Q: What does ML-r2SCAN+rVV10 give for amorphous Si3Te94Se3 (remark: a learned potential made the glass)?
A: The per-atom formation energy is 0.1 eV atom⁻¹.

Task: estimate the ML-r2SCAN+rVV10 result for amorphous Sn55Si29Te16 (remark: a learned potential made the glass).
Answer: per-atom formation energy 0.1 eV atom⁻¹

Q: What does ML-r2SCAN+rVV10 give for amorphous Ge7P16Te77 (remark: a learned potential made the glass)?
A: The per-atom formation energy is 0.1 eV atom⁻¹.

Task: estimate the ML-r2SCAN+rVV10 result for amorphous Si56H44 (density 2.170 g/cm³) (remark: a learned potential made the glass).
Answer: per-atom formation energy 0.2 eV atom⁻¹